Q: What does ML-PBEsol give for a (001) slab of Ir2Ca2SrBaO9 [No. 11]?
A: The E_surf is 0.94 J m⁻².

Task: estimate the ML-r2SCAN result for a (112) slab of Al5Ru6P [No. 65].
Answer: E_surf 2.40 J m⁻²

Task: estimate the ML-r2SCAN result for the (0001) surface of K3Na4CuPb6O11 [R3].
Answer: E_surf 0.35 J m⁻²

Task: estimate the ML-r2SCAN result for a (001) slab of Sc4Y2C3S2O [No. 119].
Answer: E_surf 0.81 J m⁻²

Task: estimate the ML-r2SCAN result for a (21-31) slab of Pb3Bi4Al4Ca [No. 189].
Answer: E_surf 0.38 J m⁻²

Q: What does ML-r2SCAN give for a (100) slab of Hf8Sb9Pd4S3 [No. 115]?
A: The E_surf is 0.99 J m⁻².

Task: estimate the ML-r2SCAN+U+rVV10 result for a (11-1) slab of Ga2Mn3O8 [No. 12].
Answer: E_surf 1.14 J m⁻²

Q: What does ML-r2SCAN give for a (100) slab of CaSrSi3 [No. 63]?
A: The E_surf is 0.72 J m⁻².

Task: estimate the ML-r2SCAN result for a (102) slab of Nb10TaSr4Ge2NO20 [No. 38].
Answer: E_surf 1.48 J m⁻²

Q: What does ML-r2SCAN give for a (21-1) slab of BeSc2C2 [No. 14]?
A: The E_surf is 1.64 J m⁻².

Q: What does ML-r2SCAN give for a (132) slab of Sc3BaO5 [No. 63]?
A: The E_surf is 0.92 J m⁻².

Q: What does ML-r2SCAN+U give for a (011) slab of NiNaPO4 [No. 13]?
A: The E_surf is 0.65 J m⁻².

Q: What does ML-r2SCAN give for the (001) surface of Bi5O7I [C2/m]?
A: The E_surf is 0.19 J m⁻².

Q: What does ML-r2SCAN give for a (110) slab of BeSiP2 [No. 122]?
A: The E_surf is 1.23 J m⁻².

Task: estimate the ML-r2SCAN result for a (013) slab of TiSr14Ba7 [No. 71].
Answer: E_surf 0.35 J m⁻²

Task: estimate the ML-r2SCAN result for the (0001) surface of BeBi10O16 [R3m].
Answer: E_surf 0.33 J m⁻²